Estimates, from a fitted model

Columns: ML-estimated bandgap [eV]; ML-estimated polycrystalline shear modulus [gigapascals]; ML-estimated incompressibility [GPa]; ML-estimated modulus of elasticity [GPa]; ML-estimated highest phonon frequency [meV]
NaBi0.8Tb0.2S2 1.20 24 41.1 58 33.7
Sr3Nd2Ga6Te12S3 1.23 19 33.8 46.4 39.7
Ga2HgGeO6 3.53 49 125 133 106
Ga1.1Cu0.57Se2.43 1.35 25 48.1 63 30.7
ZnYCuS3 2.31 31 64 82 41.1
Ca0.3Eu0.001Mg1.699Si2O6 7.97 76 128 184 135
CsSnSb 0.57 11 21.3 28.9 20.5
Pd3Cl8 1.57 9 18.7 23.5 45.1
Sr2P0.5Sb1.5Se5 (No. 4) 1.41 16 31.5 40.9 43.1
Ba0.05Ca0.95H4SeO6 5.52 17 39.2 44.4 303
Al0.55Ga0.45P 2.39 51 88 128 55.3
K0.99Na0.01Cl 8.35 9 18.1 23.0 19.1
YbSb0.4Bi1.6S4 0.96 23 48.3 57 38.7
Tl0.85InAg0.15Se2 1.53 15 29.7 37.7 24.9
Co1.63Al1.37O4 3.10 90 202 238 90.5
Fe(CuFS)2 1.13 23 62 61 57.7
Cs4Fe4Cu2As2S7 1.24 17 29.6 44.5 48.9
GaAs0.99N0.01 (F-43m) 1.30 47 74 112 39.9
SrCr2P2O10 1.70 53 96 138 139
Na2Ni(GeSe3)2 1.61 11 25.1 30.0 40.1
SrSm3Cr3P2S13 1.31 31 65 76 60.6
Mg2BN1.9P0.1Cl 4.49 33 72 83 210
BaSiIn2S6 (No. 1) 3.12 20 38.2 51 67.1
Al0.4B0.6N 5.97 190 261 468 137
RbCrSe3 0.95 10 20.3 26.2 36.9
NaK2(BrO3)3 (No. 1) 5.54 14 23.0 33.7 102
Ba3Ta2CuO9 2.76 70 139 182 101
Ba11Al3S12I4Cl3 3.83 17 35.2 44.3 57.1
Sr2GdNbO6 3.98 67 140 172 94.6
Tl4Sn5Bi8Se24 0.60 17 34.7 41.9 24.9
BaSe4SnTl2 1.51 13 23.4 33.0 28.0
Al0.66In0.34P 2.36 42 80 108 55.0